Machine-learning estimates, not calculations

| formula | functional | remark | work of separation [J/m²] |
|---|---|---|---|
| Hf2Si(001) grown on MgSe2(100) | ML-predicted r2SCAN+rVV10 | this method failed a lab check: work of separation | 3.55 |